Rough figures, taken from calculations and perturbed at random.

Within the approximate r2SCAN+rVV10 with HSE06 band edges approximation, the Schottky barrier to the conduction band for the Ni(100)/1L MoSe₂ junction (remark: this method failed a lab check: a barrier's change between two contacts, against spectra) takes the value about 0.23 eV.
Evaluating the conduction band discontinuity ΔEc (positive if higher in the top layer) for a Mo₀.₅W₀.₅Te₂/InSe van der Waals heterostructure with approximate r2SCAN+rVV10 with HSE06 band edges gives 0.62 eV.
If approximate HSE06 hybrid DFT is used for Sr substituting for La adjacent to Sr substituting for La in hexagonal La₂O₃ (P3̄m1) (remark: the host may rearrange around Sr_La–Sr_La(0)), the resulting (−2/0) charge transition level above the VBM is about 1.5 eV.
The value we adopt for the approximate HSE06 hybrid DFT association energy (> 0 is attractive) for EF at midgap of Zr substituting for Al adjacent to Ti substituting for Al in α-Al₂O₃ (R3̄c) is about -0.50 eV.
Density functional theory with approximate r2SCAN meta-GGA puts the migration energy barrier Em parallel to the (0 0 1) plane for S migration by the interstitial mechanism in SnO (P4/nmm, tetragonal, charge 0) at 1.15 eV.
With the approximate r2SCAN meta-GGA functional, the association energy (> 0 is attractive) for V_O× + Hᵢ′ ⇌ (V_O–Hᵢ)′ for the H interstitial adjacent to the O vacancy in polar orthorhombic HfO₂ (Pca2₁) works out to about 0.84 eV.
In this work, the (0/+1) charge transition level above the VBM for the F interstitial adjacent to Ga substituting for In in bixbyite In₂O₃ (remark: Ga_In–F_i(+1) can rearrange into a lower defect; Ga_In–F_i(+1) is lower with its parts further apart; Ga_In–F_i can rearrange into a lower defect) at the approximate PBE0 level is about 0.7 eV.
The short answer is that the approximate r2SCAN meta-GGA segregation energy E_seg from the GaAs interior for the Bi-on-As substitutional defect at the interface of In₀.₂₅Ga₀.₇₅As on (001)-oriented GaAs (0.78×10¹⁴ atoms/cm²) is -0.04 eV.
With exchange and correlation described by approximate r2SCAN meta-GGA, the segregation energy normalised per defect for a (10-12) grain boundary in Ru with S in hole 2, in a 2-fold cell is -1.3 eV.
Checked the approximate r2SCAN meta-GGA lowest calculated energy vs. the NN pair (charge +2, separation 3.43 Å) for the O vacancy adjacent to Y substituting for Al in α-Al₂O₃ and got about 1.0 eV.
Approximate r2SCAN+rVV10 with HSE06 band edges puts the conduction band discontinuity ΔEc (positive if higher in the top layer) for a MoSSe/WTeSe van der Waals heterostructure at about 0.4 eV.
What does approximate r2SCAN meta-GGA give for the segregation energy normalised per defect of a Σ5(210) GB in Cu with interstitial S at site 1 and substitutional S at the expanded site? about -1.61 eV.
Property: segregation energy relative to bulk silicon; system: the Ge/Si(110) heterostructure with an interfacial Ge or Si atom replaced by Te (0.8×10¹⁴ atoms/cm²); approximate r2SCAN meta-GGA value: -0.13 eV.
The approximate r2SCAN meta-GGA segregation energy E_seg from the GaN interior for the Sb-on-N substitutional defect at the interface of In₀.₂₅Ga₀.₇₅N on (0001)-oriented GaN (2.85×10¹⁴ atoms/cm²) is about -0.7 eV.
Note on the Cu Σ5(210) GB with a vacancy at its small-volume site (2× supercell): segregation energy normalised per defect with approximate r2SCAN meta-GGA is -1.22 eV.
Question: For Fe_Al or Fe_Ga at the AlAs/GaAs(001) interface (1.56×10¹⁴ atoms/cm²), what is the ΔE (substituting for Ga in GaAs atomic layer 2, relative to the main interface site) in approximate HSE06 hybrid DFT? Answer: 0.04 eV.
Checked the approximate r2SCAN meta-GGA association energy (> 0 is attractive) for As_N× + Be_Ga× ⇌ (As_N–Be_Ga)× for Be substituting for Ga adjacent to As substituting for N in GaN (remark: As_N–Be_Ga can rearrange into a lower defect) and got 1.63 eV.
What does approximate HSE06 hybrid DFT give for the migration energy barrier Em parallel to the (1 0 0) plane of Ni migration by the interstitial mechanism in ZrO2 (P21/c, monoclinic, charge +2) (remark: At the highest saddle the closed shell isn't the lowest electronic state; If the spin changes on the way, to 2 unpaired electrons, the barrier in r2SCAN could be as low as 3.06 eV; If the spin changes on the way, to 2 unpaired electrons, the barrier in HSE06 could be as low as 2.79 eV)? about 4.1 eV.
